Surrogate-model predictions

Task: estimate the surrogate HSE06 result for arsenic substituting for silicon next to sulfur in place of one carbon atom in 4H-SiC (remark: shallow levels aren't counted).
Answer: thermodynamic +3/+2 level above the valence band 1.29 eV

Q: What does ML-HSE06 give for the Al_Ga-Sr_Ga complex in β-Ga2O3?
A: The binding energy (positive if they attract) (between neutral defects) is 0.13 eV.

Q: What does estimated HSE06 give for Lu on Hf's site next to interstitial O in monoclinic HfO2 in P21/c?
A: The complex binding energy for total charge 0 is 0.61 eV.

Task: estimate the ML-predicted HSE06 result for the Mo_Ga-V_Ga complex in wurtzite GaN (remark: shallow levels aren't counted).
Answer: +2/+1 thermodynamic level below the CBM 2.54 eV

Task: estimate the estimated HSE06 result for Sn on La's site next to a vacancy of La in hexagonal La2O3 in P-3m1.
Answer: energy gain upon Sn_La(+1) + v_La(-3) → Sn_La–v_La(-2) 0.66 eV

Q: What does estimated HSE06 give for the nearest-neighbour pair of N on the Se sublattice and a single Nb atom replacing Zn in zinc-blende ZnSe in F-43m?
A: The binding energy (Fermi level at the valence band's top) is 0.82 eV.

Task: estimate the ML-HSE06 result for a nearest-neighbor pair of a Fe interstitial and a P atom occupying a Zr site in ZrSiO4 in I41/amd (remark: shallow levels aren't counted).
Answer: transition level below conduction band (+3/+2) 4.2 eV

Q: What does ML-predicted HSE06 give for a nearest-neighbor pair of substitutional Re on the Al sublattice and As replacing an O atom in alpha-Al2O3?
A: The binding energy in the neutral charge state is 2.8 eV.

Q: What does estimated HSE06 give for Cr at an interstitial site adjacent to interstitial F in diamond cubic Si in Fd-3m?
A: The binding energy of the neutral pair is 1.73 eV.

Q: What does estimated HSE06 give for a Na_i interstitial beside titanium replacing an indium atom in bixbyite In2O3?
A: The binding energy (attraction positive) for Ti_In(+1) + Na_i(+1) → Ti_In–Na_i(+2) is -0.21 eV.

Q: What does ML-predicted HSE06 give for substitutional Au on the Ge site directly beside one Te atom in place of a host Ge atom in Ge-I?
A: The binding energy (positive if they attract) (Au_Ge(-2) + Te_Ge(+2) + e⁻ → Au_Ge–Te_Ge(-1)) is 1.66 eV.

Task: estimate the surrogate HSE06 result for the In_Zr-Mg_Zr pair in monoclinic ZrO2 in P21/c.
Answer: binding energy in the neutral charge state 0.89 eV